Properties predicted by machine learning for possibly hypothetical materials (not calculations).

formula & space group & case & theory & result \\
\hline
LiAlAs2 & P-421m & (100) surface & ML-r²SCAN & γ$_{surf}$ 0.55 J m⁻² \\
orthorhombic HfW(201) surface & Cmmm, orthorhombic & - & ML-r²SCAN & r2SCAN E$_{ad}$(OOH) 1.58 eV \\
monolayer ZrNCl on Ni(100) & - & - & ML-r2SCAN+rVV10 & unrelaxed work of adhesion 0.54 J m⁻² \\
Hf6ZrVGa2N3 & P4/mmm & (101) surface & ML-GGA-PBEsol & WF 3.68 eV \\